Ba1 Fr6 K2 O15 Se5 in C2/c | ML-r2SCAN | low-frequency dielectric constant: 9.1
Al1 As1 H3 In2 P3 in Cmc21 | ML-HSEsol | low-frequency dielectric constant: 9.1
Cs2 O3 Pb1 in P-1 | ML-r2SCAN | low-frequency dielectric constant: 10.1
RbGdP2S6 in P-1 | ML-r²SCANh | low-frequency dielectric constant: 8.9
ordered Cd0.75Zn0.25Te in P-43m | ML-r²SCAN+rVV10 | low-frequency dielectric constant: 10.5
Na7 O6 Ta1 in R3 | ML-r2SCAN | low-frequency dielectric constant: 8.5
K1 O1 Rb1 in C2/m | ML-r2SCAN | low-frequency dielectric constant: 9.0
Ni1 O2 Sr1 in R-3 | ML-r²SCAN, with HSE06's ε∞ | low-frequency dielectric constant: 10.5
Ag1 F6 Mg1 Ni1 in C2/c | ML-r²SCAN+U and HSE06 | low-frequency dielectric constant: 6.19
BaGe(PO4)2 in P-3 | ML-r²SCAN and r²SCAN+rVV10 | low-frequency dielectric constant: 8.7
ordered CaSe0.5S0.5 in P4/nmm | ML-r2SCAN | low-frequency dielectric constant: 11.4
Hf1 O6 Re1 V1 in P42nm | ML-r²SCAN+U and HSE06 | low-frequency dielectric constant: 27.7